K3Zr2Np2Te4S6O (P2/m)
functional: ML-r²SCAN+rVV10
formation energy with SOC: -1.63 eV/atom

Ca2ZnNi4Ge3 (P-4m2)
functional: ML-DFT-r2SCAN
formation energy with SOC: -0.49 eV/atom

Sc6Bi6S4O3 (F222)
functional: ML-r²SCAN+rVV10
formation energy with SOC: -1.80 eV/atom

NaDyPb3Se8 (Pnnm)
functional: ML-r²SCAN+rVV10
formation energy with SOC: -0.80 eV/atom

Li6Sn2As (P-62m)
functional: ML-DFT-r2SCAN
formation energy with SOC: -0.55 eV/atom

TlCaIrCl6 (P312)
functional: ML-r²SCAN+rVV10
formation energy with SOC: -1.46 eV/atom

Li2CaCeTe4 (P2/m)
functional: ML-r²SCAN+rVV10
formation energy with SOC: -1.42 eV/atom

Ti5C4O (C2/m)
functional: ML-DFT-r2SCAN
formation energy with SOC: -1.41 eV/atom